Estimates for ideal, clean interfaces

Formula, Functional, Remark, Result
WC-type ZrTe(11-20)/tetragonal AgAlS2(110) junction, ML-predicted r2SCAN+rVV10, this method failed a lab check: work of separation, interface separation energy 0.96 J/m2
hexagonal NiSb(10-11)/orthorhombic YGe(010) junction, ML-predicted r2SCAN+rVV10, -, interface separation energy 2.58 J/m2
P-Ti3AlC(100)/cubic CaSe(100) junction, ML-predicted r2SCAN+rVV10, this method failed a lab check: work of separation, interface separation energy 1.47 J/m2
Fd-3m YRh2(110) on Pa-3 PdAs2(110), ML-predicted r2SCAN+rVV10, -, interface separation energy 3.02 J/m2
B1 NdS(100)/half-Heusler NbFeSb(110) junction, ML-predicted r2SCAN+rVV10, this method failed a lab check: work of separation, interface separation energy 1.72 J/m2
tetragonal CuAu(101)/cubic ScNiSb(110) junction, ML-predicted r2SCAN+rVV10, this method failed a lab check: work of separation, interface separation energy 2.49 J/m2
tetragonal Sr2ZnN2(001)/cubic Rb2S(111) junction, ML-predicted r2SCAN+rVV10, -, interface separation energy 0.33 J/m2
tetragonal Pt2Si(100)/hexagonal Ho(0001) junction, ML-predicted r2SCAN+rVV10, -, interface separation energy 4.1 J/m2
rhombohedral BiFeO3(11-20)/B3 AlSb(110) junction, ML-predicted r2SCAN+rVV10, -, interface separation energy 1.73 J/m2
Pbcn FeAl3Si2(001) on Fm-3m YPo(100), ML-predicted r2SCAN+rVV10, -, interface separation energy 1.86 J/m2
rhombohedral Y2C(0001)/TiAl3-type NbGa3(001) junction, ML-predicted r2SCAN+rVV10, -, interface separation energy 2.77 J/m2
cubic TiRu(100)/hexagonal Co(10-10) junction, ML-predicted r2SCAN+rVV10, -, interface separation energy 4.74 J/m2
hexagonal Ta2AlC(0001)/6H SiC(0001)B junction, ML-predicted r2SCAN+rVV10, this method failed a lab check: work of separation, interface separation energy 5.57 J/m2
monoclinic TaTe2(20-1)/tetragonal CrO2(100) junction, ML-predicted r2SCAN+rVV10, -, interface separation energy 0.66 J/m2
Sr(111) on top of Al2O3(01−12) (corundum type), ML-predicted r2SCAN+rVV10, this method failed a lab check: a work of adhesion's change between two substrates, work of interfacial separation per unit area 1.02 J/m2
hexagonal Ta2GaC(0001)/monoclinic Al2Ge2O7(11-1) junction, ML-predicted r2SCAN+rVV10, this method failed a lab check: work of separation, interface separation energy 1.88 J/m2
CsCl-type HoMg(100)/antifluorite Na2O(110) junction, ML-predicted r2SCAN+rVV10, this method failed a lab check: work of separation, interface separation energy 1.74 J/m2
NaCl-type InTe(111)/cubic ZnS(110) junction, ML-predicted r2SCAN+rVV10, this method failed a lab check: work of separation, interface separation energy 0.5 J/m2
P63/mmc Ti3Al(0001) on P-6m2 WC(10-10), ML-predicted r2SCAN+rVV10, -, interface separation energy 5.44 J/m2
P-AuBr(001)/rhombohedral BaTiO3(11-20) junction, ML-predicted r2SCAN+rVV10, -, interface separation energy 0.27 J/m2
Fm-3m YB12(110) on I4/mcm Fe2B(001), ML-predicted r2SCAN+rVV10, -, interface separation energy 4.85 J/m2
hexagonal Ru(10-10)/Mn5Si3-type Y5Si3(10-10) junction, ML-predicted r2SCAN+rVV10, -, interface separation energy 4.37 J/m2
α-Co2Si(100)/C11b TaNi2(112) junction, ML-predicted r2SCAN+rVV10, -, interface separation energy 5.37 J/m2
trigonal Ti2O(0001)/cubic CoGa(111) junction, ML-predicted r2SCAN+rVV10, -, interface separation energy 5.32 J/m2